The (10-10) facet of Chevrel-phase Mo3Te4 was studied in ML-RPBE, where its DFT (RPBE) adsorption energy for N* equals 1.17 eV.

the interface of AlAs0.9375P0.0625 with In0.9375Ga0.0625P on a (001) InSb0.375P0.625 substrate was studied in ML-HSE06 + SOC (remark: this method failed a lab check), where its VBO (AlAs0.9375P0.0625 relative to In0.9375Ga0.0625P) equals 0.05 eV.

The (0 1 2) facet of ScIn3 (space group Pmc2_1, orthorhombic) was studied in ML-r²SCAN, where its E_surf equals 0.76 J m-2.

Within ML-r2SCAN+rVV10, a Co(0001) contact to ML Bi2Se3 is found to have an unrelaxed work of adhesion of 1.94 J m-2.

The (001) surface of Zn8C2O (space group C2/m) was studied in ML-r²SCAN, where its vacuum work function equals 4.44 eV.

Ag(001) deposited on CaMoO4(112) (scheelite type) was studied in ML-r2SCAN+rVV10 with HSE06 band edges, where its n-type Schottky barrier equals 0.63 eV.

Within ML-r²SCAN, a neutral Se vacancy in Ca2GeSe4 (space group Pnma) (Se-rich) is found to have a defect formation enthalpy ΔH_f of 2.08 eV.

Within ML-r2SCAN+rVV10, a tetragonal MoSi2(110)/Rb(0001) [P6_3/mmc] junction (remark: this method failed a lab check) is found to have an ideal work of separation of 0.94 J m-2.